Output of a DFT surrogate (not simulated directly)

[an ML model of the study of adsorption in HSE06 (starting from r2SCAN's structures)] Sc2Hf2Zr [Cmcm], (201) surface: adsorption energy of F by HSE06 = -2.98 eV
[ML-r2SCAN+rVV10] cubic cesium telluride [Fm-3m, No. 225], (111) surface plane: surface energy = 0.18 J/m2
[ML-r²SCAN] film of Nb3Cd on a-ZrO2 (remark: a learned potential made the glass): unrelaxed work of separation = 1.69 J/m²
[ML-r2SCAN+rVV10] amorphous Al2O3-SiO2-B2O3 (molar ratio 40.5:47.3:12.2) (remark: a learned potential made the glass): Young's modulus = 91 GPa
[ML-r2SCAN+rVV10] amorphous TiO2-Ta2O5-P2O5 (molar ratio 85.7:12:2.3) (remark: a learned potential made the glass): density = 4.85 g/cm³
[ML-r2SCAN+rVV10] Ca(001) on NaTaO3(120) (orthorhombic perovskite structure) (remark: this method failed a lab check): work of separation = 1.48 J/m²
[ML-r2SCAN+rVV10] BaPtAl [F-43m]: predicted band gap = 0.00 eV
[ML-r2SCAN+rVV10] B1 radium sulfide: bulk modulus = 42.2 GPa
[ML-r²SCAN] orthorhombic copper zinc germanium sulfide [Pmn21, No. 31], neutral vacancy on the copper sublattice (VCu), Cu-rich: formation energy = 0.48 eV
[ML-r2SCAN+rVV10] tetragonal NiPb26S27 [I4/mmm, No. 139]: formation energy = -0.64 eV/atom
[ML-r²SCAN] Cu8Y7IrSe8S8 [C2], (100) surface: surface energy = 0.55 J/m2
[ML-r2SCAN+rVV10] film of orthorhombic SrTa2O6(001) on cubic SiGe(110) (remark: this method failed a lab check): work of separation = 1.07 J/m²
[ML-r2SCAN+rVV10 with HSE06 band edges] tetragonal Nb3B2(100) on a cubic PbS(100) substrate (remark: this method failed a lab check): electron barrier = 0.05 eV
[ML-r2SCAN+U] monoclinic CrSrP2O7 [P21/c, No. 14]: electron effective mass = 18.9 m_e
[ML-r²SCAN] cubic Sc3CaTe4 [Pm-3m, No. 221]: predicted band gap = 0.00 eV
[ML-r²SCAN] monoclinic Ag2YLa2 [P21/m, No. 11]: plasma frequency = 2.32 eV
[an ML model of a learned potential] amorphous Si57Al43 oxide: density = 2.41 g/cm³
[ML-r2SCAN+rVV10] Ac3GaS2I8 [Cc], (010) surface: ionization potential = 6.45 eV
[ML-HSE06 + spin-orbit coupling] GaAs0.5Sb0.5/In0.25Ga0.75As interface on In0.49Ga0.51As(001) (remark: this method failed a lab check): electron barrier from the first layer into the second = -0.41 eV
[ML-r²SCAN] tetragonal V4Ti11 [P42/mnm, No. 136], (100) surface plane: work function = 3.61 eV
[ML-r2SCAN+rVV10] amorphous P60Zr19Si15Y6 oxide (remark: a learned potential made the glass): Young's modulus = 63 GPa
[ML-r2SCAN+U and HSE06] monoclinic V2Ti3O9 [C2/c, No. 15]: static dielectric constant = 53.2
[ML-r²SCAN] TbNi4P2 [P42/mnm]: resistivity at 300 K = 42.6 μΩ cm
[ML-r2SCAN+rVV10] Mo9BrClO26 [Cm]: hole mass = 4.2 m_e
[ML-r2SCAN+rVV10] 1L SnSe on a HfSiS electrode: unrelaxed work of separation = 0.38 J/m²
[ML-r2SCAN+rVV10] amorphous B2O3-TeO2 (molar ratio 47.1:52.9) (remark: a learned potential made the glass): formation energy = -1.91 eV/atom
[ML-HSE] monoclinic SnPtF6 [C2/m, No. 12]: predicted band gap = 3.55 eV
[ML-r²SCAN] Rh8GeAs2 [C2/m]: bulk modulus = 217 GPa
[ML-r2SCAN+rVV10] Fd-3m LiGa(111) on Pnma Cr3C(010) (remark: this method failed a lab check): work of separation = 3.17 J/m²
[ML-r²SCAN] Al3Ni6Ga2 [Im-3m]: plasma frequency = 3.83 eV
[ML-r²SCAN] trigonal Ni2FeS6 [P-3, No. 147]: predicted band gap = 0.00 eV
[ML-r²SCAN] Pd [P63/mmc], dilute Zn solute: heat of solution from its element = -1.44 eV